Neural-network predictions for possibly hypothetical materials (not simulated directly)

According to ML-r2SCAN+rVV10 with HSE06 band edges, the Ca-terminated CaSnO<sub>3</sub>(010)–Cu(001) interface has a barrier height Φ<sub>Bn</sub> of 0.64 eV.

According to ML-r2SCAN+rVV10 with HSE06 band edges, the PbWO<sub>4</sub>(001)–Rh(111) interface has a barrier height Φ<sub>Bn</sub> of 1.84 eV.

According to ML-r2SCAN+rVV10 with HSE06 band edges, the Ca-terminated CaZrO<sub>3</sub>(010)–Ag(001) interface has a barrier height Φ<sub>Bn</sub> of 2.39 eV.

At the ML-r2SCAN+rVV10 with HSE06 band edges level, the corundum-type Al<sub>2</sub>O<sub>3</sub>(01−12)–Y(0001) interface shows a barrier height Φ<sub>Bn</sub> of 3.03 eV.

According to ML-r2SCAN+rVV10 with HSE06 band edges, AgMg(110) on SrHfO3(001) (orthorhombic perovskite structure) has a barrier height Φ<sub>Bn</sub> of 1.55 eV.

At the ML-r2SCAN+rVV10 with HSE06 band edges level, the ZnO(10−10)–Os(0001) interface shows a barrier height Φ<sub>Bn</sub> of 0.28 eV.

According to ML-r2SCAN+rVV10 with HSE06 band edges, the Y<sub>2</sub>O<sub>3</sub>(110)–Al(111) interface has a barrier height Φ<sub>Bn</sub> of 1.51 eV.

According to ML-r2SCAN+rVV10 with HSE06 band edges, the quartz-type SiO<sub>2</sub>(0001)–Pb(111) interface has a barrier height Φ<sub>Bn</sub> of 1.85 eV.

According to ML-r2SCAN+rVV10 with HSE06 band edges, the SrHfO<sub>3</sub>(001)–Pb(111) interface has a barrier height Φ<sub>Bn</sub> of 2.07 eV.

According to ML-r2SCAN+rVV10 with HSE06 band edges, the β-silicon nitride-type Si<sub>3</sub>N<sub>4</sub>(0001)–Cu(001) interface has a barrier height Φ<sub>Bn</sub> of 3.76 eV.

At the ML-r2SCAN+rVV10 with HSE06 band edges level, the Li<sub>3</sub>PO<sub>4</sub>(110)–Nb(110) interface shows a barrier height Φ<sub>Bn</sub> of 3.61 eV.

According to ML-r2SCAN+rVV10 with HSE06 band edges, the BaO-terminated BaZrO<sub>3</sub>(001)–Be(0001) interface has a barrier height Φ<sub>Bn</sub> of 2.28 eV.